Estimates, from a fitted model

Columns: ML-estimated thermal conductivity [W/m·K]; ML-estimated melting point T_m [K]; ML-estimated atomic volume [Å³]; ML-estimated bulk modulus [GPa]; ML-estimated Young's modulus [GPa]
CaSeH<sub>4</sub>O<sub>6</sub> (C2/c, monoclinic) is 1.39 721 10.91 40.4 44.1
Ni<sub>0.85</sub>Ca<sub>0.15</sub>O is 8.7 2063 9.75 171 224
TmTbO<sub>3</sub> (Pnma, orthorhombic) is 2.20 2488 13.76 158 196
Ga<sub>4</sub>O<sub>3</sub>N<sub>2</sub> is 17.0 1920 12.16 145 182
TbRbGeS<sub>4</sub> is 1.19 1302 26.2 26.8 37.5
ZnSnP<sub>1.1</sub>As<sub>0.9</sub> (I-42d, tetragonal) is 3.90 1106 23.6 67 93
AgTlS<sub>2</sub> (R-3m, rhombohedral) is 0.79 850 24.2 43.4 37.2
SnGe<sub>2</sub>As<sub>3</sub> (C2/m, monoclinic) is 6.4 867 23.9 40.2 64
NaGaS2 is 3.50 1167 22.3 36.0 39.3
Cd<sub>3</sub>Zn<sub>2</sub>Hf<sub>3</sub>K<sub>8</sub>P<sub>10</sub> is 1.41 1231 26.7 31.7 42.6
Y<sub>3</sub>Se<sub>4</sub> is 3.37 1967 24.6 74 84
GdAs2Au is 12.1 1340 20.4 91 99
Bi14SeO24 is 0.99 1149 16.36 58 68
SrIr<sub>0.6</sub>I<sub>1.4</sub> is 1.37 1119 35.3 26.8 31.4
PtSe<sub>1.94</sub>Gd<sub>0.06</sub> is 3.33 1270 20.7 53 69
Ge<sub>0.4444</sub>Sn<sub>0.5656</sub>Te is 0.90 789 30.1 33.0 35.5